# Learned estimates of DFT results for real and hypothetical materials (not first-principles results)

[ML-DFT (r2SCAN)] monoclinic Ba6MgHgIr2Se12 (C2, no. 5): vibrational free energy (100 K) = 13.5 meV/atom
[ML-DFT (r2SCAN)] tetragonal MoFeRh6 (P4/mmm, no. 123): vibrational free energy (100 K) = 29.4 meV/atom
[ML-r2SCAN+U] triclinic Ra4Co3HoO12 (P1, no. 1): vibrational free energy (100 K) = 54.0 meV/atom
[ML-r2SCAN+rVV10] monoclinic TeGeS3 (C2/m, no. 12): vibrational free energy (100 K) = 29.2 meV/atom
[ML-r2SCAN+U] rhombohedral YCr(BO3)2 (R-3, no. 148): vibrational free energy (100 K) = 99.1 meV/atom
[ML-DFT (r2SCAN)] tetragonal FrCuS2 (I-42d, no. 122): vibrational free energy (100 K) = 20.7 meV/atom
[ML-DFT (r2SCAN)] tetragonal YLaP2O8 (I-4m2, no. 119): vibrational free energy (100 K) = 85.4 meV/atom
[ML-DFT (r2SCAN)] rhombohedral Ru3SnAl (R-3m, no. 166): vibrational free energy (100 K) = 31.3 meV/atom
[ML-DFT (r2SCAN)] Na2LiGaAs2 (Cmce): vibrational free energy (100 K) = 28.8 meV/atom
[ML-DFT (r2SCAN)] tetragonal BaGeTi3O9 (P-4n2, no. 118): vibrational free energy (100 K) = 69.4 meV/atom
[ML-DFT (r2SCAN)] cubic Ba4Ta3Mo9C8 (Pm-3m, no. 221): vibrational free energy (100 K) = 49.6 meV/atom
[ML-DFT (r2SCAN)] monoclinic Ca7Y2Si7O24 (C2/c, no. 15): vibrational free energy (100 K) = 80.1 meV/atom
[ML-r2SCAN+rVV10] orthorhombic KInBr4 (potassium tetrabromoindate) (P2_12_12_1, no. 19): vibrational free energy (100 K) = 7.0 meV/atom
[ML-DFT (r2SCAN)] rhombohedral La3Hf9Sc14N13 (R-3, no. 148): vibrational free energy (100 K) = 48.5 meV/atom
[ML-DFT (r2SCAN)] LaPd2Ga3 (P6/mmm): vibrational free energy (100 K) = 17.1 meV/atom
[ML-r2SCAN+rVV10] trigonal Y3SeBr7 (P3m1, no. 156): vibrational free energy (100 K) = 14.2 meV/atom
[ML-DFT (r2SCAN)] cubic FeF3 (iron(III) fluoride) (Fd-3m, no. 227): vibrational free energy (100 K) = 51.9 meV/atom
[ML-r2SCAN+rVV10] tetragonal RbSr2I5 (I4/mcm, no. 140): vibrational free energy (100 K) = 0.0 meV/atom
[ML-DFT (r2SCAN)] monoclinic Ca4Cu2O7 (P2_1/c, no. 14): vibrational free energy (100 K) = 58.2 meV/atom
[ML-DFT (r2SCAN)] tetragonal LiHf3N4 (I4/mmm, no. 139): vibrational free energy (100 K) = 65.5 meV/atom
[ML-DFT (r2SCAN)] monoclinic PrAuSn (C2, no. 5): vibrational free energy (100 K) = 9.8 meV/atom
[ML-DFT (r2SCAN)] CaB5O7F3 (Cmc21): vibrational free energy (100 K) = 115.3 meV/atom
[ML-DFT (r2SCAN)] RuSi3O8 (Immm): vibrational free energy (100 K) = 99.0 meV/atom
[ML-r2SCAN+rVV10] In2GaSb3 (I-4m2): vibrational free energy (100 K) = 15.1 meV/atom
[ML-r2SCAN+U+rVV10] monoclinic CsRuBr3 (C2/m, no. 12): vibrational free energy (100 K) = 12.6 meV/atom
[ML-r2SCAN+rVV10] orthorhombic Ba2ScInSe5 (Cmc2_1, no. 36): vibrational free energy (100 K) = 16.6 meV/atom
[ML-r2SCAN+rVV10] In6Bi3Te6S8 (Cm): vibrational free energy (100 K) = 17.4 meV/atom
[ML-DFT (r2SCAN)] HfMo2O8 (C2/m): vibrational free energy (100 K) = 69.3 meV/atom
[ML-r2SCAN+rVV10] triclinic Nd12H5C6N21O7 (P-1, no. 2): vibrational free energy (100 K) = 104.5 meV/atom
[ML-DFT (r2SCAN)] monoclinic LaBiTe2Se2 (C2/m, no. 12): vibrational free energy (100 K) = 8.0 meV/atom
[ML-DFT (r2SCAN)] hexagonal Li6Sb3As3S2O20 (P6_4, no. 172): vibrational free energy (100 K) = 76.8 meV/atom
[ML-DFT (r2SCAN)] monoclinic CaSi16O32 (P2/m, no. 10): vibrational free energy (100 K) = 100.8 meV/atom